# Approximate values from a learned model for known or invented materials (not simulated directly)

Mg6CoSc2 (P-3m1) / ML-r2SCAN / resistivity times mean free path along worst axis: 22.9 ×10⁻¹⁶ Ω m²
tetragonal Yb2SrCu2 (P4/mbm, #127) / ML-r2SCAN / resistivity times mean free path along worst axis: 25.8 ×10⁻¹⁶ Ω m²